{"compound": "BaMg2Zr2O7", "space_group": "I4/mmm", "method": "ML-DFT (r2SCAN)", "remark": "without LO-TO splitting", "top zone-centre optical mode [cm⁻¹]": 735}
{"compound": "Mg3Mn3ZnIn10", "space_group": "C2/c", "method": "ML-DFT (r2SCAN)", "predicted energy gap [eV]": 0.00}